# Machine-learning estimates for possibly hypothetical materials (not first-principles results)

ML-r²SCAN run on orthorhombic KNd2HO3 (Immm, #71) finished: hole polaron effective mass = 5.1 m_e
ML-r²SCAN run on orthorhombic LiGa2HO3 (Immm, #71) finished: hole polaron effective mass = 5.0 m_e
ML-r2SCAN+rVV10 and r2SCAN run on tetragonal Rb2GaAlSe4 (I-4, #82) finished: hole polaron effective mass = 1.57 m_e
ML-r2SCAN+rVV10 and r2SCAN run on tetragonal BeSnSb2 (I-42d, #122) finished: hole polaron effective mass = 0.221 m_e
ML-r2SCAN+rVV10 and r2SCAN run on Ba3Sc2Se6 (I4/mmm) finished: hole polaron effective mass = 1.21 m_e
ML-r2SCAN+rVV10 and r2SCAN run on rhombohedral KPrS2 (R-3m, #166) finished: hole polaron effective mass = 1.69 m_e
ML-r2SCAN+rVV10 and r2SCAN run on KNdSe2 (R-3m) finished: hole polaron effective mass = 1.10 m_e
ML-r²SCAN run on tetragonal BaAl4As2O12 (I4/m, #87) finished: hole polaron effective mass = 6.4 m_e
ML-r2SCAN+rVV10 and r2SCAN run on orthorhombic Ba2MgSbAs (Cmc2_1, #36) finished: hole polaron effective mass = 0.57 m_e
ML-r²SCAN run on triclinic Cd8GaP15 (P1, #1) finished: hole polaron effective mass = 0.65 m_e
ML-r²SCAN run on triclinic Cu2InAlSeO3 (P1, #1) finished: hole polaron effective mass = 3.8 m_e
ML-r²SCAN run on Ba4AgCuO6 (Cmcm) finished: hole polaron effective mass = 2.02 m_e
ML-r2SCAN+rVV10 and r2SCAN run on LiIn3Ge2Te10 (I-4) finished: hole polaron effective mass = 0.82 m_e
ML-r²SCAN run on monoclinic LiZnAlSe3 (Cm, #8) finished: hole polaron effective mass = 1.21 m_e
ML-r2SCAN+rVV10 and r2SCAN run on hexagonal Sr3Al3P5 (P6_3cm, #185) finished: hole polaron effective mass = 0.88 m_e
ML-r2SCAN+rVV10 and r2SCAN run on triclinic MgSi2HgP4 (P1, #1) finished: hole polaron effective mass = 0.48 m_e